Formula; Space group; System; Theory; E_form [eV]
Al4ZrHf3Si4; Cmcm; neutral Zr vacancy, μ_Zr at the Zr-rich limit; ML-DFT (PBEsol); 3.48
Ca4Te3As2BrCl; Cc; neutral Br vacancy, μ_Br at the Br-rich limit; ML-r2SCAN+rVV10; 3.80
SiS; Cmc21; neutral S vacancy, S-rich; ML-DFT (r2SCAN); 2.57
AlMg2Sc; Fm-3m; neutral Mg vacancy, μ_Mg at the Mg-rich limit; ML-DFT (r2SCAN); 0.31